Predictions of a model fitted to DFT for possibly hypothetical materials (not calculations).

Al₂MgSiAs₄ in I4̄, #82, temperature: 300
functional: ML-r2SCAN meta-GGA
isotopically pure average lattice thermal conductivity at 300 K (r2SCAN, BTE): 34 W/(m K)

Sc₅CsS₈ in C2/m, #12
functional: ML-r2SCAN meta-GGA
isotopically pure average lattice thermal conductivity at 300 K (r2SCAN, BTE): 2.49 W/(m K)

PuTl₂Li₂S₄ in C2/m, #12, temperature: 300
functional: ML-r2SCAN meta-GGA
isotopically pure average lattice thermal conductivity at 300 K (r2SCAN, BTE): 0.86 W/(m K)

In₄Rb₉Sb₇ in P1̄, #2, temperature: 300
functional: ML-r2SCAN meta-GGA
isotopically pure average lattice thermal conductivity at 300 K (r2SCAN, BTE): 0.277 W/(m K)